Surrogate-model predictions

We ran ML-r2SCAN+rVV10 on orthorhombic FeSe2 (101) with an orthorhombic PtGeSe (010) overlayer and found that its interfacial work of separation is 1.13 J/m^2.
We ran ML-r2SCAN+rVV10 on δ-Ni2Si (101) with an orthorhombic Nb5B6 (010) overlayer and found that its interfacial work of separation is 4.57 J/m^2.
We ran ML-r2SCAN+rVV10 on Co(0001) on MgTiO3(0001) (ilmenite structure) (remark: this method failed a lab check: a work of adhesion's change between two substrates) and found that its interfacial work of separation is 0.73 J/m^2.
We ran ML-r2SCAN+rVV10 on WC-type ZrTe (11-20) with an antifluorite Rh2P (110) overlayer and found that its interfacial work of separation is 2.29 J/m^2.